Formula & Functional & Grain boundary segregation free energy [eV] \\
\hline
Tl in Cu at 900 K & ML-DFT-r2SCAN & -0.72 \\
Te solute in Ni at 750 K & ML-DFT-r2SCAN & -0.92 \\
H solute in Au at 900 K & ML-DFT-r2SCAN & -0.12 \\
P solute in Cu at 550 K & ML-DFT-r2SCAN & -0.87 \\
La solute in W at 700 K & ML-DFT-r2SCAN & -2.70 \\
O in Ni at 850 K & ML-DFT-r2SCAN & -1.27 \\
Sb-doped hcp-Co at 900 K & ML-DFT-r2SCAN & -0.58 \\
Pt solute in Al at 800 K & ML-DFT-r2SCAN & -0.56 \\
Re solute in Cu at 900 K & ML-DFT-r2SCAN & -0.26 \\
Ge solute in Cu at 900 K & ML-DFT-r2SCAN & -0.37 \\
K in Ni at 600 K & ML-DFT-r2SCAN & -2.01 \\
In in Ni at 450 K & ML-DFT-r2SCAN & -0.74 \\